Estimates for ideal, clean interfaces

At the ML-r²SCAN+rVV10 level, argon(111) (Fm-3m) on a boron nitride (110) (F-43m) substrate shows an ideal work of separation of 0.21 J/m^2.
According to ML-r²SCAN+rVV10, I4/mmm SrGa4(101) on I41/amd NbBO4(100) (remark: this method failed a lab check: work of separation) has an ideal work of separation of 1.1 J/m^2.